# Machine-learning estimates

formula, symmetry, case, theory, remark, result
VSnMo2Pt31S36, "Ima2, orthorhombic", -, ML-r²SCAN, -, mean linear CTE at room temperature 4.9 10⁻⁶/K
"a-Sn–Zn–In–W–O (18 at.% Sn, 13.5 at.% Zn, 3.4 at.% In, 2.6 at.% W and 62.5 at.% O)", -, -, ML-r²SCAN+rVV10, a learned potential made the glass, dens. 6.45 g/cm3
LaHg2Ga3, "Cmcm, orthorhombic", (130) surface plane, ML-r²SCAN, -, work function Φ 3.88 eV
Y8CP3S4, "R-3m, rhombohedral", -, ML-r²SCAN, -, room-temperature resistivity 19.7 micro-ohm cm
Sn7Ge49Pd24, "P-4m2, tetragonal", (101) surface plane, ML-r²SCAN, -, work function Φ 4.61 eV
Pt(111) contact to MoSi2N4 monolayer, -, -, ML-r²SCAN+rVV10 with HSE06 band edges, this method failed a lab check, electron barrier height 1.39 eV
MoAs2S, "C2/m, monoclinic", (001) surface plane, ML-r²SCAN, -, surface energy 0.31 J m-2
Na3SbO4, "P4122, tetragonal", -, ML-HSE06, -, enthalpy of formation -1.65 eV atom⁻¹
WTeO6, R-3, -, ML-HSE06, -, enthalpy of formation -1.41 eV atom⁻¹
Ca3HfC2O9, "P21/c, monoclinic", -, ML-HSE06, -, predicted bandgap energy 6.41 eV
B17H14ClNO2, "P-1, triclinic", -, ML-r²SCAN+rVV10, -, effective hole mass 14.0 m_0
"Fm-3m CaF2(110)/Fddd TiSi2(010), coincidence cell 4", -, -, ML-r²SCAN+rVV10, this method failed a lab check, work of separation (WoS) 0.81 J m-2